Estimates from a network trained on simulations for known or invented materials (not simulated directly):

According to ML-r2SCAN+rVV10, K (110) deposited on fluorite-type BaF2 (110) (remark: this method failed a lab check) has a work of separation of 0.29 J/m².

At the ML-r2SCAN+rVV10 level, Tl (0001) deposited on MnP-type NiGe (011) (remark: this method failed a lab check) shows a work of separation of 1.27 J/m².